# Properties predicted by machine learning (not calculations)

a KTaO3/KxNa1−xTaO3 (x = 0.5) heterostructure, coherently strained to (001)-oriented CaSnO3 was studied in an ML model of a dielectric-dependent hybrid + spin-orbit coupling (remark: this method failed a lab check), where its ΔE_c (K0.5Na0.5TaO3 relative to KTaO3) equals 0.14 eV.
a KNbO3/SrHfO3 heterostructure, coherently strained to (001)-oriented SrTiO3 was studied in an ML model of a dielectric-dependent hybrid + spin-orbit coupling (remark: this method failed a lab check), where its ΔE_c (SrHfO3 relative to KNbO3) equals 3.11 eV.
KTa0.25Nb0.75O3/KNbO3 on GdScO3(001) was studied in an ML model of a dielectric-dependent hybrid + spin-orbit coupling (remark: this method failed a lab check), where its ΔE_c (KNbO3 relative to KTa0.25Nb0.75O3) equals -0.09 eV.
a BaTixGe1−xO3 (x = 0.75)/LaAlxY1−xO3 (x = 0.75) heterostructure, coherently strained to (001)-oriented LaScO3 was studied in an ML model of a dielectric-dependent hybrid + spin-orbit coupling (remark: this method failed a lab check), where its ΔE_c (LaAl0.75Y0.25O3 relative to BaTi0.75Ge0.25O3) equals 2.73 eV.
a LaGaO3/KxAg1−xSbO3 (x = 0.5) heterostructure, coherently strained to (001)-oriented KNbO3 was studied in an ML model of a dielectric-dependent hybrid + spin-orbit coupling (remark: this method failed a lab check), where its ΔE_c (K0.5Ag0.5SbO3 relative to LaGaO3) equals -3.85 eV.
a SrGeO3/SrZrO3 heterostructure, coherently strained to (001)-oriented Ba0.5Sr0.5TiO3 was studied in an ML model of a dielectric-dependent hybrid + spin-orbit coupling (remark: this method failed a lab check), where its ΔE_c (SrZrO3 relative to SrGeO3) equals 3.23 eV.
a PbSnxTi1−xO3 (x = 0.75)/PbHfO3 heterostructure, coherently strained to (001)-oriented PbHfO3 was studied in an ML model of a dielectric-dependent hybrid + spin-orbit coupling (remark: this method failed a lab check), where its ΔE_c (PbHfO3 relative to PbSn0.75Ti0.25O3) equals 0.41 eV.
a BaTiO3/SrHfO3 heterostructure, coherently strained to (001)-oriented SrTiO3 was studied in an ML model of a dielectric-dependent hybrid + spin-orbit coupling (remark: this method failed a lab check), where its ΔE_c (SrHfO3 relative to BaTiO3) equals 2.35 eV.
Within an ML model of a dielectric-dependent hybrid + spin-orbit coupling, a BaxPb1−xZrO3 (x = 0.5)/SrZrxTi1−xO3 (x = 0.75) heterostructure, coherently strained to (001)-oriented PbSnO3 (remark: this method failed a lab check) is found to have a ΔE_c (SrZr0.75Ti0.25O3 relative to Ba0.5Pb0.5ZrO3) of -0.29 eV.
Within an ML model of a dielectric-dependent hybrid + spin-orbit coupling, a CaHfO3/YInO3 heterostructure, coherently strained to (001)-oriented SrSn0.5Ti0.5O3 (remark: this method failed a lab check) is found to have a ΔE_c (YInO3 relative to CaHfO3) of -1.24 eV.
Within an ML model of a dielectric-dependent hybrid + spin-orbit coupling, a β-AlGaO3/β-Ga2O3 heterostructure, coherently strained to (−201)-oriented β-Al0.25Ga1.75O3 (remark: this method failed a lab check) is found to have a ΔE_c (β-Ga2O3 relative to β-AlGaO3) of -0.85 eV.
an Y0.5Bi0.5Al0.5Lu0.5O3/SrHfO3 heterostructure, coherently strained to (001)-oriented SrHfO3 was studied in an ML model of a dielectric-dependent hybrid + spin-orbit coupling (remark: this method failed a lab check), where its ΔE_c (SrHfO3 relative to Y0.5Bi0.5Al0.5Lu0.5O3) equals 1.22 eV.
Within an ML model of a dielectric-dependent hybrid + spin-orbit coupling, β-Ga2O3/β-AlIn0.25Ga0.75O3 on β-Al1.5Ga0.5O3(−201) (remark: this method failed a lab check) is found to have a ΔE_c (β-AlIn0.25Ga0.75O3 relative to β-Ga2O3) of 0.61 eV.
a Ba0.5Sr0.5Zr0.75Hf0.25O3/Ba0.5Ca0.5Zr0.75Ge0.25O3 heterostructure, coherently strained to (001)-oriented Ca0.5Pb0.5ZrO3 was studied in an ML model of a dielectric-dependent hybrid + spin-orbit coupling (remark: this method failed a lab check), where its ΔE_c (Ba0.5Ca0.5Zr0.75Ge0.25O3 relative to Ba0.5Sr0.5Zr0.75Hf0.25O3) equals 0.16 eV.
a SrHfxTi1−xO3 (x = 0.5)/NaTaxSb1−xO3 (x = 0.5) heterostructure, coherently strained to (001)-oriented CaSnO3 was studied in an ML model of a dielectric-dependent hybrid + spin-orbit coupling (remark: this method failed a lab check), where its ΔE_c (NaTa0.5Sb0.5O3 relative to SrHf0.5Ti0.5O3) equals -0.05 eV.
a KTaO3/CaZrO3 heterostructure, coherently strained to (001)-oriented KTa0.25Nb0.75O3 was studied in an ML model of a dielectric-dependent hybrid + spin-orbit coupling (remark: this method failed a lab check), where its ΔE_c (CaZrO3 relative to KTaO3) equals 2.16 eV.
β-Al0.75Ga1.25O3/β-Al1.5In0.5O3 on β-AlIn0.5Ga0.5O3(010) was studied in an ML model of a dielectric-dependent hybrid + spin-orbit coupling (remark: this method failed a lab check), where its ΔE_c (β-Al1.5In0.5O3 relative to β-Al0.75Ga1.25O3) equals 0.09 eV.
NaSbO3/Na0.5Ag0.5SbO3 on YAl0.5Sc0.5O3(001) was studied in an ML model of a dielectric-dependent hybrid + spin-orbit coupling (remark: this method failed a lab check), where its ΔE_c (Na0.5Ag0.5SbO3 relative to NaSbO3) equals -0.45 eV.
a PbZrxTi1−xO3 (x = 0.25)/KNbO3 heterostructure, coherently strained to (001)-oriented Ba0.5Pb0.5HfO3 was studied in an ML model of a dielectric-dependent hybrid + spin-orbit coupling (remark: this method failed a lab check), where its ΔE_c (KNbO3 relative to PbZr0.25Ti0.75O3) equals -0.36 eV.
Within an ML model of a dielectric-dependent hybrid + spin-orbit coupling, LaScO3/BaTiO3 on KTaO3(001) (remark: this method failed a lab check) is found to have a ΔE_c (BaTiO3 relative to LaScO3) of -2.83 eV.
a La0.5Bi0.5Lu0.5Y0.5O3/YScO3 heterostructure, coherently strained to (001)-oriented SrZr0.75Sn0.25O3 was studied in an ML model of a dielectric-dependent hybrid + spin-orbit coupling (remark: this method failed a lab check), where its ΔE_c (YScO3 relative to La0.5Bi0.5Lu0.5Y0.5O3) equals 1.62 eV.
Within an ML model of a dielectric-dependent hybrid + spin-orbit coupling, KTaO3/La0.5Y0.5Al0.75Lu0.25O3 on BaHf0.25Ti0.75O3(001) (remark: this method failed a lab check) is found to have a ΔE_c (La0.5Y0.5Al0.75Lu0.25O3 relative to KTaO3) of 3.09 eV.
a Sr0.5Pb0.5Zr0.25Ti0.75O3/Ba0.5Pb0.5Zr0.5Ge0.5O3 heterostructure, coherently strained to (001)-oriented BaSn0.5Ti0.5O3 was studied in an ML model of a dielectric-dependent hybrid + spin-orbit coupling (remark: this method failed a lab check), where its ΔE_c (Ba0.5Pb0.5Zr0.5Ge0.5O3 relative to Sr0.5Pb0.5Zr0.25Ti0.75O3) equals 1.45 eV.
a β-Al0.25In0.5Ga1.25O3/β-(AlxIn1−x)2O3 (x = 0.75) heterostructure, coherently strained to (010)-oriented β-Ga2O3 was studied in an ML model of a dielectric-dependent hybrid + spin-orbit coupling (remark: this method failed a lab check), where its ΔE_c (β-Al1.5In0.5O3 relative to β-Al0.25In0.5Ga1.25O3) equals 1.13 eV.
Within an ML model of a dielectric-dependent hybrid + spin-orbit coupling, a NaSbO3/SrHfxTi1−xO3 (x = 0.25) heterostructure, coherently strained to (001)-oriented CaZrO3 (remark: this method failed a lab check) is found to have a ΔE_c (SrHf0.25Ti0.75O3 relative to NaSbO3) of 1.47 eV.
a PbTiO3/CaZrxTi1−xO3 (x = 0.25) heterostructure, coherently strained to (001)-oriented CaHfO3 was studied in an ML model of a dielectric-dependent hybrid + spin-orbit coupling (remark: this method failed a lab check), where its ΔE_c (CaZr0.25Ti0.75O3 relative to PbTiO3) equals 0.38 eV.
a BiScxIn1−xO3 (x = 0.5)/KNbO3 heterostructure, coherently strained to (001)-oriented Sr0.5Ca0.5Zr0.75Ti0.25O3 was studied in an ML model of a dielectric-dependent hybrid + spin-orbit coupling (remark: this method failed a lab check), where its ΔE_c (KNbO3 relative to BiSc0.5In0.5O3) equals -1.34 eV.
Ba0.5Pb0.5SnO3/La0.5Y0.5LuO3 on Ba0.5Ca0.5HfO3(001) was studied in an ML model of a dielectric-dependent hybrid + spin-orbit coupling (remark: this method failed a lab check), where its ΔE_c (La0.5Y0.5LuO3 relative to Ba0.5Pb0.5SnO3) equals 3.89 eV.
Within an ML model of a dielectric-dependent hybrid + spin-orbit coupling, Sr0.5Pb0.5ZrO3/SrSnO3 on Ba0.5Ca0.5Hf0.5Ti0.5O3(001) (remark: this method failed a lab check) is found to have a ΔE_c (SrSnO3 relative to Sr0.5Pb0.5ZrO3) of -1.28 eV.
Within an ML model of a dielectric-dependent hybrid + spin-orbit coupling, a LaScO3/SrxPb1−xTiO3 (x = 0.5) heterostructure, coherently strained to (001)-oriented SrZr0.25Ti0.75O3 (remark: this method failed a lab check) is found to have a ΔE_c (Sr0.5Pb0.5TiO3 relative to LaScO3) of -2.68 eV.
a β-(InxGa1−x)2O3 (x = 0.125)/β-AlInxGa1−xO3 (x = 0.25) heterostructure, coherently strained to (010)-oriented β-Ga2O3 was studied in an ML model of a dielectric-dependent hybrid + spin-orbit coupling (remark: this method failed a lab check), where its ΔE_c (β-AlIn0.25Ga0.75O3 relative to β-In0.25Ga1.75O3) equals 0.86 eV.
a KNbO3/PbxCa1−xHfO3 (x = 0.5) heterostructure, coherently strained to (001)-oriented LaAlO3 was studied in an ML model of a dielectric-dependent hybrid + spin-orbit coupling (remark: this method failed a lab check), where its ΔE_c (Pb0.5Ca0.5HfO3 relative to KNbO3) equals 2.31 eV.